Learned estimates of DFT results for known or invented materials:

At the ML-DFT-r2SCAN level, Se₂Te (101̄1) (space group R3̄m) shows an ionisation energy of 5.42 eV.
According to ML-r²SCAN+rVV10, the (010) face of zirconium niobium tungsten nitride (ZrNbWN₅) (space group Pbca) has an ionisation energy of 6.31 eV.